ScCu/Si(111) stack, with Li segregated at the interface
functional: ML-r2SCAN meta-GGA
energy per unit interface area: -0.42 J/m2

amorphous Ge19Se24Si57
functional: ML-r2SCAN+rVV10
remark: a learned potential made the glass
material density: 3.59 g cm⁻³

a-S-As-Ga-Sb (26 at.% As, 19 at.% Ga and 14 at.% Sb, balance S)
functional: an ML model of a learned potential
mass density ρ_m: 4.14 g cm⁻³

a-Hf-Se-Si (27 at.% Se and 16 at.% Si, balance Hf)
functional: ML-r2SCAN+rVV10
remark: a learned potential made the glass
energy of formation from the elements: -0.82 eV/atom

AgRbBrCl [No. 63]
functional: ML-r2SCAN+rVV10
estimated electronic band gap: 2.27 eV

Ca2PdCuAs4 [Amm2]
functional: ML-r2SCAN meta-GGA
plasma energy ħω_p: 4.94 eV

CoCsS2 [No. 19]
functional: ML-r2SCAN+U
estimated electronic band gap: 0.91 eV

MnGe2Se4 [P21/m]
functional: ML-r2SCAN meta-GGA
κ_L (avg., isotopically pure, 300 K, r2SCAN-BTE): 1.60 W/(m K)